Estimates for ideal, clean interfaces

Task: estimate the estimated r2SCAN+rVV10 result for cubic dititanium carbide (111) on top of orthorhombic osmium diphosphide (001) (remark: this method failed a lab check: work of separation).
Answer: work of separation per unit area 5.38 J/m2

Q: What does estimated r2SCAN+rVV10 give for fcc aluminum(110) on top of orthorhombic LaAsTe(101) (remark: this method failed a lab check: work of separation)?
A: The work of separation per unit area is 0.77 J/m2.